TiRuIrIn in No. 216 by ML-r²SCAN => reflectance (450 nm) 55.0 %
Ni3InSnSe2 in No. 164 by ML-r2SCAN+rVV10 => reflectance (450 nm) 43.6 %
Sc2TiRh3 in No. 65 by ML-r²SCAN => reflectance (450 nm) 38.1 %
GaP3 in No. 25 by ML-r²SCAN => reflectance (450 nm) 46.9 %
Zr6RuSb2 in No. 189 by ML-r²SCAN => reflectance (450 nm) 47.0 %
Cu2ZrNi in No. 225 by ML-r²SCAN => reflectance (450 nm) 48.3 %
La2Au5Ge3 in No. 72 by ML-r²SCAN => reflectance (450 nm) 47.6 %
EuZnIO6 in P312 by ML-r²SCAN => reflectance (450 nm) 12.4 %